Approximate values from a learned model (not simulated directly):

We ran ML-DFT (r2SCAN) on a (10-10)-oriented surface of hexagonal Ba2Rh12Pt7 (space group P-6, no. 174) and found that its surface formation energy is 1.51 J/m^2.